These calculated values have been blurred a little, so none is exact.

Method: approximate r²SCAN; property: metastable trap level Et − Ev (0/+); structure: a vacancy of N next to interstitial H in β-Si3N4 (P63/m) (remark: the host may rearrange around v_N–H_i(0)); value: 0.15 eV.
The acceptor ionization energy (−/0) that approximate HSE assigns to Mg on B's site next to N on B's site in h-BN (P63/mmc) is 3.0 eV.
The approximate r²SCAN result for the barrier to migration along the (0 0 1) plane of vacancy-mediated Sn diffusion on the Zn sublattice in ZnO (charge state 0) is about 1.70 eV.
For P63/mmc AgAlO2(10-10) on R-3m NaScO2(10-11), the approximate r2SCAN+rVV10 ideal work of separation is 0.30 J/m2.
This section concerns N on O's site next to Si on Hf's site in HfSiO4 (I41/amd) (remark: N_O–Si_Hf(+5) may not be converged; N_O–Si_Hf(+4) may not be converged), whose trap level Et − Ev (4+/5+) in approximate r²SCAN is 0.82 eV.
